# Machine-learning estimates for real and hypothetical materials (not calculations)

| formula | symmetry | case | functional | remark | result |
|---|---|---|---|---|---|
| In0.1875Al0.8125P0.4375Sb0.5625/In0.0625Al0.9375As0.5P0.5 on Si0.75Ge0.25(001) | - | - | ML-HSE06 + spin-orbit coupling | this method failed a lab check | E_c(In0.0625Al0.9375As0.5P0.5) - E_c(In0.1875Al0.8125P0.4375Sb0.5625) 0.03 eV |
| BaSrMo2W2O14 | C2 | - | ML-r2SCAN+rVV10, quasi-harmonic to first order | - | average linear CTE at room temperature (r2SCAN) 12.5 ppm/°C |
| Al0.9375Ga0.0625N/In0.3125Al0.6875N on Al0.25Ga0.75N(10−10) | - | - | ML-HSE06 + spin-orbit coupling | this method failed a lab check | E_v(Al0.9375Ga0.0625N) - E_v(In0.3125Al0.6875N) -0.60 eV |
| film of V2C(010) (Pbcn) on SrBi2Ta2O9(110) (Cmc2_1) | - | - | ML-r2SCAN+rVV10 with HSE06 band edges | this method failed a lab check | n-type Schottky barrier 0.31 eV |
| Ga0.125Al0.875N–Al0.9375In0.0625N heterointerface, (0001) orientation, at the in-plane lattice constant of GaN | - | - | ML-HSE06 + spin-orbit coupling | this method failed a lab check | E_c(In0.0625Al0.9375N) - E_c(Al0.875Ga0.125N) -0.16 eV |
| CoAl(110)/Hf-terminated SrHfO3(010) (orthorhombic perovskite structure) interface | - | - | ML-r2SCAN+rVV10 with HSE06 band edges | - | n-type Schottky barrier 2.51 eV |
| ordered K0.5Li1.5HgO2 | Pm | (1 0 0) surface plane | ML-r2SCAN meta-GGA | - | surface energy σ 0.35 J m⁻² |
| a-La2O3–Ta2O5–Nb2O5 (68 mol% La2O3, 20 mol% Ta2O5, 12 mol% Nb2O5) | - | - | ML-r2SCAN+rVV10 | a learned potential made the glass | elastic modulus 83 GPa |
| Pr3(BO3)2F3 | C2/c | (100) surface | ML-r2SCAN meta-GGA | 4f levels left out | IP 6.11 eV |
| Sr2Ti6Ga3Co | P6/mmm | - | ML-r2SCAN meta-GGA | - | estimated energy gap 0.00 eV |
| manganese metavanadate | P-1 | - | ML-r2SCAN+U and HSE06 | - | static k value 16.8 |
| β-Ga1.5Al0.5O3–β-Al0.75In0.5Ga0.75O3 heterointerface, (001) orientation, at the in-plane lattice constant of β-Al1.5Ga0.5O3 | - | - | an ML model of a dielectric-dependent hybrid + spin-orbit coupling | this method failed a lab check | E_v(β-Al0.5Ga1.5O3) - E_v(β-Al0.75In0.5Ga0.75O3) -0.22 eV |
| PdTeSe in bilayer form | - | - | ML-r2SCAN+rVV10 | this method failed a lab check | work of adhesion (W_ad) 0.597 J m⁻² |
| Mn3Fe2As8O20 | C2/c | (1 1 0) surface plane | ML-r2SCAN+U | - | IP 5.31 eV |
| Cs2Tl3In5Te10 | I4/mcm | temperature: 300 | ML-r2SCAN+rVV10 | - | r2SCAN-BTE orientationally averaged lattice thermal conductivity at room temperature in the isotopically pure limit 0.37 W/mK |
| amorphous Si0.8Ca0.2O1.8/4H-SiC interface | - | - | ML-r2SCAN with hybrid band edges | a learned potential made the glass; this method failed a lab check | CBO (Si0.8Ca0.2O1.8 minus 4H-SiC) 2.58 eV |